Surrogate-model predictions

surrogate HSE06 gives a Sb_C substitution paired with substitutional Sb on the C sublattice in 4H-SiC (P63mc) (remark: shallow levels aren't counted) a thermodynamic charge transition level (+1/0) from the valence band of 3.12 eV.
ML-predicted HSE06 gives I at an O site next to substitutional Sn on the Hf sublattice in monoclinic HfO2 (remark: shallow levels aren't counted) a transition level for +5/+3 relative to the VBM of 0.46 eV.
estimated HSE06 predicts that the nearest-neighbour pair of the N interstitial and an extra K atom between lattice sites in silicon (remark: shallow levels aren't counted) has a +1/0 level, VBM-referenced of 0.31 eV.